Estimates, from a fitted model

ML-estimated ionization energy [eV]:
SrCaGaGeN = 3.1
VAgN2 (P6_3/mmc, no. 194) = 5.2
GeO = 5.7
TlCe2I2S2Cl = 5.2
K0.92Cs0.08I = 6.6
CrCu3S3 = 5.3
GeH6CBr3N = 6.2
Li3InSe3 = 6.3
CsS2 = 4.5
Sr0.96La0.04TiO3 = 7.0
Si23B50 = 5.5
Ba4Al3Cd2Sb3P4 = 4.0
TaI5 = 6.2
CI3 (R-3, no. 148) = 6.1
SrSnCl4 = 7.0
KSnH3Cl6 = 7.5